These calculated values have been blurred a little, so none is exact.

The work of separation that approximate r²SCAN+rVV10 assigns to C2/c ZnSiO3(100) on P21/m ZrS3(001) is about 0.6 J/m².
The approximate r²SCAN+rVV10 data give the work of separation for Cmcm ScGe2(021) on I4/mmm Bi2O2Se(103) (remark: this method failed a lab check: work of separation) as 1.07 J/m².
The predicted lowest energy found relative to the nearest pair (charge +1, 4.7 Å apart) for B on Ga's site next to Se on As's site in zinc-blende GaAs (F-43m), using approximate r2SCAN, is -0.59 eV.
Turning to a trigonal Si3N4(10-10)/orthorhombic perovskite YScO3(001) heterostructure, the approximate r²SCAN+rVV10 with HSE06 band edges valence offset (film less substrate) amounts to 1.2 eV.
For a system consisting of C for Si in the film (site 12, with 8 Ti and 1 Si as neighbours) at a contact of amorphous Ti0.50Si0.50 on Si, sample 18, the approximate r²SCAN (Ansatz, on VASP's structure, k points: 4) segregation energy from the bulk is -0.2 eV.
When Cl in an interfacial interstitial site of the Si-on-Si0.75Ge0.25(001) heterostructure (1.66×10¹⁴ per cm²) (remark: the alloy is an ordered stand-in) is treated with approximate HSE06, the partition energy (inside Si less inside Si0.75Ge0.25) is -0.15 eV.
As for the La_Hf–Vac_O pair in ferroelectric orthorhombic HfO2, the binding energy (positive if they attract) (La_Hf(-1) + v_O(+1) → La_Hf–v_O(0)) with approximate PBE0 comes out at 1.5 eV.
For Se for Ge in plane 5 (site 3, with 1 Ge and 3 Si as neighbours) at a contact of amorphous Ti0.50(Si,Ge)0.50 on Si0.5Ge0.5, sample 4, the approximate HSE06 with spin–orbit coupling shift of the electron barrier is about -0.61 eV.
Entry for the Vac_Ga–F_i pair in wurtzite GaN (P6_3mc) (remark: v_Ga–F_i(0) can rearrange into a lower defect; v_Ga–F_i can rearrange into a lower defect; F_i can rearrange into a lower defect): approximate HSE06 binding energy (positive if they attract) (between neutral defects) = about 2.81 eV.
